Rough figures, taken from calculations and perturbed at random

Within approximate HSE, silicon-site hafnium complexed with silicon-site magnesium in beta-silicon nitride is found to have an E(−/2−) - E_VBM of 1.99 eV.
Within approximate HSE, Zr on Hf's site next to interstitial F in monoclinic HfO2 in P21/c (remark: the host may rearrange around Zr_Hf–F_i(0); Zr_Hf–F_i can rearrange into a lower defect) is found to have an E(0/−) - E_VBM of 1.5 eV.
Within approximate HSE, C on N's site next to Li on Al's site in wurtzite AlN in P63mc (remark: C_N–Li_Al can rearrange into a lower defect) is found to have an E(−/2−) - E_VBM of 2.11 eV.
Within approximate HSE, interstitial H next to interstitial H in monoclinic ZrO2 in P21/c is found to have an E(2+/0) - E_VBM of 3.53 eV.